The following values are all machine-learning estimates of the named functional's results, rather than calculations or measurements. Some random noise has been added.

Density functional theory with ML-estimated r2SCAN puts the best-site segregation energy (interface minus semiconductor interior) for a single Sc interstitial at the junction of IrGe and Si(111) (remark: an idealized interface) at -3.73 eV.
In the ML-estimated HSE06 description of a substitutional Cl atom in the first coordination shell of an interstitial Pt atom in Si (remark: all defects neutral), the pair binding energy is 2.35 eV.
ML-estimated HSE06 predicts the total vacancy-dopant binding energy for a vacant site bordered by two N and two Al in substitutional positions in germanium (remark: all defects neutral) to be about 3.8 eV.
With the ML-estimated r2SCAN functional, the segregation energy (negative when the best interface site is more stable than a site inside the semiconductor) for the Hf3Ge2/Ge(110) interface with an interstitial Ti atom (remark: an idealized interface) works out to about -2.9 eV.
In the ML-estimated HSE06 description of a single Cl interstitial and one Si atom in place of a host Ge atom side by side in germanium, the pair binding energy (energy of the isolated neutral defects minus that of the neutral pair) is 0.5 eV.
Turning to the B-on-Si substitution in the interfacial region of HfGa3/Si(110) (remark: an idealized interface), the ML-estimated r2SCAN best-site segregation energy (interface minus semiconductor interior) amounts to about -1.0 eV.
